Task: estimate the ML-r2SCAN result for a neutral missing bismuth atom in La3Mg2Au3Bi [No. 38] (under bismuth-rich conditions).
Answer: energy of formation 2.48 eV

Task: estimate the ML-r2SCAN+rVV10 result for a neutral missing tellurium atom in Np5Te6 [No. 164] (under tellurium-rich conditions).
Answer: energy of formation 3.86 eV